Predictions of a model fitted to DFT for materials that may not exist:

- HgGe3SbP (P3m1): ML-r2SCAN+rVV10 plasma frequency ωp 1.49 eV
- Y2Ge2O7 (C2/m), Y diffusion via vacancies, ion charge: 3, path: the easiest: ML-HSE06 on a learned potential's paths diffusion barrier 1.52 eV
- melt-quenched amorphous 54.1MgO–30.3SiO2–8.1Al2O3–7.6TiO2 (mol%): ML-r²SCAN (remark: a learned potential made the glass) formation energy per atom (ΔEf) -2.98 eV/atom
- GaCu2In3Y3 (P-62m): ML-r²SCAN plasma frequency ωp 3.02 eV
- Nd3MnAlS7 (P63), at 300 K: ML-r²SCAN phonon thermal conductivity of the isotopically pure crystal 1.85 W m⁻¹ K⁻¹
- ZnCd2Si2O7 (C2/c), (110) slab: ML-r²SCAN surface energy γ 0.85 J m⁻²
- Pd10Cu2FeHf (R-3m): ML-r²SCAN shear modulus G 60 GPa
- ScBS3 (R-3): ML-r2SCAN+rVV10 effective hole mass 1.09 m_e
- film of YIr2 on GaSb(110): ML-r2SCAN with HSE06 band edges (remark: this method failed a lab check) n-type barrier height 0.28 eV
- SnCs2Sb2S6 (P-3), at 300 K: ML-r2SCAN+rVV10 phonon thermal conductivity of the isotopically pure crystal 1.29 W m⁻¹ K⁻¹
- Sn6Bi6Ag (Aem2): ML-r²SCAN shear modulus G 16.2 GPa
- junction between GaAs and In0.375Al0.625As0.5P0.5 on ZnSe(001): ML-HSE06 + SOC (remark: this method failed a lab check) barrier height for holes going from GaAs to In0.375Al0.625As0.5P0.5 0.49 eV
- Al (Fm-3m), dilute As solute: ML-r²SCAN solution energy referenced to the solute's elemental chemical potential 0.78 eV
- melt-quenched amorphous Sn26Te46Se28: ML-r2SCAN with HSE06's shift (remark: a learned potential made the glass; this method failed a lab check) estimated Tauc band gap 0.53 eV
- Ga2MnSi3 (P-4m2): ML-r²SCAN ρ(300 K) 43.3 μΩ·cm
- Y(0001)/monolayer arsenene contact: ML-r2SCAN+rVV10 with HSE06 band edges (remark: this method failed a lab check) n-type barrier height 1.11 eV